Surrogate-model predictions

Calculations on Zr3AlN (010) grown on WTe2 (001) with estimated r2SCAN+rVV10 yield an interfacial work of separation of 2 J/m^2. Calculations on SiGe (110) grown on LaSeF (10-10) with estimated r2SCAN+rVV10 yield an interfacial work of separation of 0.7 J/m^2. With estimated r2SCAN+rVV10, we obtain for PtTe2 (0001) grown on NiAs (10-10) an interfacial work of separation of 0.6 J/m^2. With estimated r2SCAN+rVV10, we obtain for YPd3 (100) grown on SrCl2 (110) (remark: this method failed a lab check: work of separation) an interfacial work of separation of 0.8 J/m^2. With estimated r2SCAN+rVV10, we obtain for Pb(001) on TiSi-ended Ti5Si3(10−11) (Mn5Si3 structure) (remark: this method has passed no lab check, and failed one on pairs that react) an interfacial work of separation of 1.7 J/m^2. Calculations on SrSn2As2 (0001) grown on ThSiO4 (100) with estimated r2SCAN+rVV10 (remark: this method failed a lab check: work of separation) yield an interfacial work of separation of 0.4 J/m^2. Calculations on AgCd2GaS4 (010) grown on Sr4P2O (110) with estimated r2SCAN+rVV10 yield an interfacial work of separation of 0.9 J/m^2. With estimated r2SCAN+rVV10, we obtain for NbP (001) grown on V5Si3 (100) an interfacial work of separation of 5.9 J/m^2. With estimated r2SCAN+rVV10, we obtain for Fddd TiGe2(111) on I41/amd YSi2(101) an interfacial work of separation of 2.1 J/m^2. Calculations on LaRh (010) grown on tetragonal PbTiO3 (100) with estimated r2SCAN+rVV10 (remark: this method failed a lab check: work of separation) yield an interfacial work of separation of 2.8 J/m^2. With estimated r2SCAN+rVV10, we obtain for Al2Ge2O7 (100) grown on AgScSe2 (10-12) an interfacial work of separation of 0.7 J/m^2. With estimated r2SCAN+rVV10, we obtain for BeO (10-10) grown on LaCuOSe (100) an interfacial work of separation of 1 J/m^2. Calculations on Re (0001) grown on ScSi (001) with estimated r2SCAN+rVV10 yield an interfacial work of separation of 3.6 J/m^2. Calculations on CaAg (001) grown on trigonal La2O3 (0001) with estimated r2SCAN+rVV10 (remark: this method failed a lab check: work of separation) yield an interfacial work of separation of 1 J/m^2. With estimated r2SCAN+rVV10, we obtain for Cu (100) grown on Cu2CdSnTe4 (001) (remark: this method failed a lab check: work of separation) an interfacial work of separation of 1.5 J/m^2. Calculations on BeSe (100) grown on GeAsSe (001) with estimated r2SCAN+rVV10 yield an interfacial work of separation of 0.4 J/m^2. With estimated r2SCAN+rVV10, we obtain for Ta5N6 (0001) grown on YFeO3 (110) (remark: this method failed a lab check: work of separation) an interfacial work of separation of 3.4 J/m^2. Calculations on PtTe2 (0001) grown on Ta4N5 (001) with estimated r2SCAN+rVV10 yield an interfacial work of separation of 1.1 J/m^2. With estimated r2SCAN+rVV10, we obtain for ZrS2 (0001) grown on Sr3GaN3 (0001) an interfacial work of separation of 0.6 J/m^2. With estimated r2SCAN+rVV10, we obtain for Pd3S (001) grown on ZrW2 (100) an interfacial work of separation of 4.7 J/m^2. Calculations on ZrSiO4 (100) grown on CsBr (110) with estimated r2SCAN+rVV10 yield an interfacial work of separation of 0.7 J/m^2. With estimated r2SCAN+rVV10, we obtain for the Bi (0001)/TaN-terminated ε-Fe2N-structured Ta2N (10−11) interface (remark: this method has passed no lab check, and failed one on pairs that react) an interfacial work of separation of 1.3 J/m^2. Calculations on Hf2Te (001) grown on TiC (100) with estimated r2SCAN+rVV10 yield an interfacial work of separation of 1.4 J/m^2. With estimated r2SCAN+rVV10, we obtain for YbHg (100) grown on Nb3Al2C (100) an interfacial work of separation of 2.6 J/m^2. With estimated r2SCAN+rVV10, we obtain for P63/mmc Er(10-10) on P21/m ZrTe3(001) an interfacial work of separation of 2.2 J/m^2. Calculations on MgSc2S4 (100) grown on Tm2O2S (01-11) with estimated r2SCAN+rVV10 yield an interfacial work of separation of 0.7 J/m^2. With estimated r2SCAN+rVV10, we obtain for Pt2B (0001) grown on Ta (100) an interfacial work of separation of 4.8 J/m^2. Calculations on Nb4AlC3 (0001) grown on Ta2Ni (211) with estimated r2SCAN+rVV10 yield an interfacial work of separation of 4.7 J/m^2. With estimated r2SCAN+rVV10, we obtain for CoAl2O4 (110) grown on Ge (110) an interfacial work of separation of 1.4 J/m^2. With estimated r2SCAN+rVV10, we obtain for ZrTe (10-10) grown on LaOF (001) (remark: this method failed a lab check: work of separation) an interfacial work of separation of 0.5 J/m^2. Calculations on TiTe2 (0001) grown on Pt (100) with estimated r2SCAN+rVV10 yield an interfacial work of separation of 1.8 J/m^2. With estimated r2SCAN+rVV10, we obtain for Fe4N (110) grown on V6Si5 (011) an interfacial work of separation of 3.6 J/m^2.